Calculated results with some random noise added

{"compound": "baddeleyite (zirconium dioxide)", "system": "oxygen-site vacancy complexed with a hydrogen interstitial", "method": "approximate HSE06", "remark": "the atom fills the vacancy", "binding energy (energy released on pairing) for neutral pair from neutral constituents [eV]": 2.85}